A fitted model's guesses for possibly hypothetical materials (not calculations).

amorphous Ti30Zr45Ga25
functional: ML-r²SCAN
remark: a learned potential made the glass
mass density (ρ): 6.05 g/cm^3

amorphous Fe55P32Mo13
functional: ML-r²SCAN
remark: a learned potential made the glass
mass density (ρ): 7.12 g/cm^3

non-crystalline Ge13La10.9Ti11.2O64.9
functional: ML-r2SCAN+rVV10
remark: a learned potential made the glass
mass density (ρ): 4.91 g/cm^3

non-crystalline Hf31.5Pb2.7O65.8
functional: ML-r2SCAN+rVV10
remark: a learned potential made the glass
mass density (ρ): 9.41 g/cm^3